formula; symmetry; case; theory; remark; result
Ta3Al; Immm; -; ML-r²SCAN; -; reflectance (λ = 633 nm) 57.4 %
TiCd intermetallic; Pm-3m, #221; -; ML-r²SCAN; -; density ρ 7.05 g/cm^3
radium scandium oxide (RaSc2O4); Pnma, #62; -; ML-r²SCAN; -; elastic stiffness constant C12 90 GPa
AgScS2; P-43n; -; ML-r²SCAN; -; E-modulus 51 GPa
Ge3SbO4F3; P1, #1; -; ML-HSE; -; electronic part of the polarisability (αel) 18.8 Å³ per formula unit
lanthanum aluminum indium germanide (La2Al3InGe4); P-4m2, #115; -; ML-r²SCAN; -; lowest plasma frequency ωp 2.80 eV
In2Na2PoS3; C2, #5; -; ML-r²SCAN+SOC; -; hole-band spin splitting 19.60 meV
Sc3Pd2Sn intermetallic; I-4m2, #119; -; ML-r²SCAN; -; ρ × λ (worst axis) 24.7 ×10⁻¹⁶ Ω m²
zirconium titanium gallium nitride (Zr2Ti4Ga3N3); C2, #5; -; ML-r²SCAN; -; density of states at the Fermi level 0.401 per eV per atom
ruthenium ditelluride (RuTe2); Pnnm, #58; fluorine substitutional on tellurium, at the allowed chemical potentials that minimize its formation energy; ML-r²SCAN with HSE06 band edges; further charges may be stable; defect formation energy of the 0 charge state for EF at the valence band edge 2.36 eV
mercury cadmium telluride (Hg3Cd2Te5); C2, #5; -; ML-r²SCAN+rVV10; -; estimated minimum vertical gap between the valence and conduction bands 0.18 eV
PbTeSe2; Cmc2_1, #36; -; ML-r²SCAN+rVV10 shifted to the HSE06 gap; -; refractive index n (λ → ∞) 3.93
GdZrO2Cu2Ga2; P-4m2, #115; -; ML-r²SCAN; -; ρ × λ (worst axis) 80 ×10⁻¹⁶ Ω m²
CaTc2O3(BO4)2; P3m1; -; ML-r²SCAN; -; ZPE 90 meV/atom
NiIH; P6_3mc, #186; -; ML-r²SCAN+U+rVV10; -; electron density-of-states effective mass 9.5 m₀
Co2AgW3 intermetallic; P4/mmm, #123; -; ML-r²SCAN; -; incompressibility K 217 GPa